Machine-learning estimates, not calculations

With ML-predicted r²SCAN+rVV10, we obtain for I4/mmm In(101) on I-4 Zr3Te(101) an interfacial work of separation of 1.97 J m⁻².

Calculations on P42/mnm RuO2(100) on R-3m NaRhO2(10-14) with ML-predicted r²SCAN+rVV10 (remark: this method failed a lab check: work of separation) yield an interfacial work of separation of 1.44 J m⁻².

Calculations on the Nb3Au(100)/HfMo2(110) interface with ML-predicted r²SCAN+rVV10 yield an interfacial work of separation of 4.64 J m⁻².

With ML-predicted r²SCAN+rVV10, we obtain for P-6m2 ZrTe(10-10) on F-43m TiPtGe(100) (remark: this method failed a lab check: work of separation) an interfacial work of separation of 1.24 J m⁻².

With ML-predicted r²SCAN+rVV10, we obtain for the TiN(100)/AgScO2(01-12) interface (remark: this method failed a lab check: work of separation) an interfacial work of separation of 1.24 J m⁻².

With ML-predicted r²SCAN+rVV10, we obtain for the Ni3Si(100)/Al(111) interface an interfacial work of separation of 4.97 J m⁻².

With ML-predicted r²SCAN+rVV10, we obtain for Fm-3m LiI(100) on Pm-3m BaZrO3(100) an interfacial work of separation of 0.81 J m⁻².

Calculations on the ZnO(11-20)/SrMnO3(100) interface with ML-predicted r²SCAN+rVV10 yield an interfacial work of separation of 2.74 J m⁻².

Calculations on Cd(0001) on TiC(110) (rock salt structure) with ML-predicted r²SCAN+rVV10 (remark: this method has passed no lab check, and failed one on pairs that react) yield an interfacial work of separation of 2.13 J m⁻².

Calculations on the hexagonal YSi2(10-10)/MgB2(10-11) interface with ML-predicted r²SCAN+rVV10 yield an interfacial work of separation of 2 J m⁻².

Calculations on P4/mmm PdHg(111) on P4/nmm SnO(001) with ML-predicted r²SCAN+rVV10 (remark: this method failed a lab check: work of separation) yield an interfacial work of separation of 1.29 J m⁻².

Calculations on the YGe(010)/CdSnP2(110) interface with ML-predicted r²SCAN+rVV10 (remark: this method failed a lab check: work of separation) yield an interfacial work of separation of 1.72 J m⁻².

With ML-predicted r²SCAN+rVV10, we obtain for the MnSb(10-10)/MoC(10-10) interface an interfacial work of separation of 2.46 J m⁻².

With ML-predicted r²SCAN+rVV10, we obtain for the ThRh3(110)/AgInS2(101) interface (remark: this method failed a lab check: work of separation) an interfacial work of separation of 2.57 J m⁻².

With ML-predicted r²SCAN+rVV10, we obtain for the NiGe(101)/BaBiO3(111) interface (remark: this method failed a lab check: work of separation) an interfacial work of separation of 1.67 J m⁻².

With ML-predicted r²SCAN+rVV10, we obtain for the Hf3Si2(110)/HfIr3(111) interface an interfacial work of separation of 5.1 J m⁻².

Calculations on the ZrIr3(100)/ScPtSb(100) interface with ML-predicted r²SCAN+rVV10 (remark: this method failed a lab check: work of separation) yield an interfacial work of separation of 3.27 J m⁻².

With ML-predicted r²SCAN+rVV10, we obtain for the MoP(10-11)/Mo2C(101) interface an interfacial work of separation of 4.15 J m⁻².

Calculations on the Pb(100)/ZrPtGe(001) interface with ML-predicted r²SCAN+rVV10 yield an interfacial work of separation of 1.88 J m⁻².

With ML-predicted r²SCAN+rVV10, we obtain for the NiTe2(0001)/Pt(100) interface an interfacial work of separation of 2.51 J m⁻².

With ML-predicted r²SCAN+rVV10, we obtain for the Ta3AlC2(0001)/Pt6Si5(001) interface an interfacial work of separation of 4.51 J m⁻².

With ML-predicted r²SCAN+rVV10, we obtain for the VH2(111)/Ag(110) interface an interfacial work of separation of 1.56 J m⁻².

Calculations on the A15 W(110)/Sr3SiO(100) interface with ML-predicted r²SCAN+rVV10 (remark: this method failed a lab check: work of separation) yield an interfacial work of separation of 2.34 J m⁻².

With ML-predicted r²SCAN+rVV10, we obtain for the ZrTe5(010)/Ag3PSe4(010) interface (remark: this method failed a lab check: work of separation) an interfacial work of separation of 0.28 J m⁻².

Calculations on the Ta2Ni(110)/YNi2(111) interface with ML-predicted r²SCAN+rVV10 yield an interfacial work of separation of 4.3 J m⁻².

Calculations on the HoMg(110)/YF3(111) interface with ML-predicted r²SCAN+rVV10 (remark: this method failed a lab check: work of separation) yield an interfacial work of separation of 1.18 J m⁻².

With ML-predicted r²SCAN+rVV10, we obtain for the NbGa3(001)/PtIn2(111) interface an interfacial work of separation of 1.83 J m⁻².

Calculations on the Cu6Sn5(001)/PrN(100) interface with ML-predicted r²SCAN+rVV10 (remark: this method failed a lab check: work of separation) yield an interfacial work of separation of 1.38 J m⁻².

With ML-predicted r²SCAN+rVV10, we obtain for Fd-3m LaRh2(111) on Pm-3m ZrIr3(100) an interfacial work of separation of 3.79 J m⁻².

Calculations on the YAg(100)/HfC(100) interface with ML-predicted r²SCAN+rVV10 yield an interfacial work of separation of 2.45 J m⁻².

With ML-predicted r²SCAN+rVV10, we obtain for the Nb2Se3(10-1)/SrNbO3(100) interface an interfacial work of separation of 1.32 J m⁻².

With ML-predicted r²SCAN+rVV10, we obtain for the NiSb(10-11)/GaTe(20-1) interface (remark: this method failed a lab check: work of separation) an interfacial work of separation of 0.7 J m⁻².